# Predictions of a model fitted to DFT for materials that may not exist

| formula | space group | theory | estimated bandgap [eV] |
|---|---|---|---|
| MgFe$_2$Rh$_4$Hg$_2$H | #139 | ML-HSE | 0.0 |